Machine-learning estimates, not calculations

When Ta2C(0001) (P-3m1)/Ni3Se2(10-11) (R32) is calculated with ML-estimated r2SCAN+rVV10, the work of separation is 3.28 J m-2. When YbHg(110) (Pm-3m)/ScAl3(110) (Pm-3m) is calculated with ML-estimated r2SCAN+rVV10, the work of separation is 2.04 J m-2. We ran ML-estimated r2SCAN+rVV10 on Sn(101) (I41/amd)/NiBr2(0001) (R-3m) (remark: this method failed a lab check: work of separation) and found that its work of separation is 0.33 J m-2. When AuZn(100) (Pm-3m)/TbAs(100) (Fm-3m) is calculated with ML-estimated r2SCAN+rVV10, the work of separation is 1.55 J m-2. When Nb2AlC(0001) (P63/mmc)/Ba3P2O8(0001) (R-3m) is calculated with ML-estimated r2SCAN+rVV10 (remark: this method failed a lab check: work of separation), the work of separation is 0.43 J m-2. When SiO2(10-11) (P3221)/Lu2Ti2O7(110) (Fd-3m) is calculated with ML-estimated r2SCAN+rVV10, the work of separation is 1.32 J m-2. We ran ML-estimated r2SCAN+rVV10 on I4/mmm TiAl3(001) on I4/m Zr5Te4(100) and found that its work of separation is 1.26 J m-2. We ran ML-estimated r2SCAN+rVV10 on SrSn(010) (Cmcm)/ZrSiO4(110) (I41/amd) (remark: this method failed a lab check: work of separation) and found that its work of separation is 0.91 J m-2.